Estimates, from a fitted model

Columns: ML-estimated elastic constant C11 [GPa]; ML-estimated volume per atom [Å³]; ML-estimated enthalpy of formation [eV/atom]; ML-estimated thermal conductivity [W/mK]
Sr2.99Mg0.01Al0.04Fe1.96Si3O12 is 220 12.22 -2.98 4.95
BaGd2Cd2O6 is 180 15.45 -2.73 1.64
Be2PbO4 is 260 10.08 -2.15 7.4
Al0.47Sc0.53N [P63mc] is 300 11.38 -1.82 16.5
Pr3AlMoO9 is 220 12.54 -3.27 1.62
Si0.95Ge0.05N is 320 12.13 -1.12 41.1
Ga0.01Fe2.915Ca0.081Mg0.069Al1.9Ge3O12 [Ia-3d] is 280 10.12 -2.25 3.97
ZrC0.92N0.08 is 470 13.01 -1.11 28.1
SrZr4(PS4)6 is 35 24.6 -0.97 1.46
Ru(WS4)2 is 59 22.5 -0.49 4.57
Ru0.5Mn0.5 is 290 13.37 -0.09 38.5
MnC4NO10 is 56 14.12 -1.14 2.42
NaH0.89F0.11 is 47 14.03 -0.57 5.4
SrSb2O4 is 46 18.28 -2.05 1.92
GdSb12Ru4 is 180 23.2 -0.35 2.56
ErB2Pt2C is 320 12.63 -0.63 15.1